Neural-network predictions for possibly hypothetical materials (not simulated directly).

crystal, symmetry, method, remark, estimated min. direct gap [eV]
rhombohedral BiAmO3, R-3, ML-r²SCAN+U, -, 1.11
orthorhombic tricalcium divanadate (Ca3V2O8), Fddd, ML-DFT (r2SCAN), -, 3.78
Cs3NpSc4Tl2Se10, P-1, ML-hybrid DFT (HSE06), -, 1.83
orthorhombic C4H4CuN4O6, Pmna, ML-r²SCAN+rVV10, -, 1.68
orthorhombic Ca5Sb2OS, Cmc21, ML-DFT (r2SCAN), -, 1.33
trigonal SrAcPuO6, P-31c, ML-r²SCAN+U, -, 2.17
monoclinic MgCd3H4F12, P21/m, ML-r²SCAN+rVV10, -, 4.80
monoclinic BaSiSe3, C2/m, ML-hybrid DFT (HSE06), -, 2.89
tetragonal TlPdPS4, I4/mcm, ML-r²SCAN+rVV10, -, 1.48
monoclinic FrAg2F7, C2/c, ML-DFT (r2SCAN), -, 1.50
Pr2MgPdO6, P21/c, ML-hybrid DFT (HSE06), 4f levels left out, 3.48
orthorhombic NbO(AsO4), P21212, ML-hybrid DFT (HSE06), -, 4.60
trigonal K5Sc3F14, P-31m, ML-DFT (r2SCAN), -, 7.43
Be8Cd3HgN8, R-3, ML-DFT (r2SCAN), -, 1.33
rhombohedral Sc7CCl12, R3, ML-hybrid DFT (HSE06), -, 0.73
rhombohedral Sr2Sc2O5, R-3, ML-DFT (r2SCAN), -, 4.15
orthorhombic Ba4CrTiS8, Pmc21, ML-hybrid DFT (HSE06), -, 1.48
Na3Mg2Ag2BiSb2, I-42d, ML-hybrid DFT (HSE06), -, 0.56
monoclinic Na3Nb3SnO10, P21, ML-hybrid DFT (HSE06), -, 2.73
TlAg5O3, P-3m1, ML-r²SCAN+U+rVV10, -, 1.15
triclinic BiGa2O5, P-1, ML-hybrid DFT (HSE06), -, 2.07
monoclinic LiV2AgPb2S8, Pm, ML-hybrid DFT (HSE06), -, 1.92
monoclinic LiKLaWO6, P21, ML-hybrid DFT (HSE06), -, 1.78
Cs2Pu3O8(TeO3)2, P-1, ML-hybrid DFT (HSE06), -, 2.77